Neural-network predictions for possibly hypothetical materials (not calculations).

ML-r2SCAN run on HgCdO2 (space group I-42d) finished: highest plasma frequency = 0.42 eV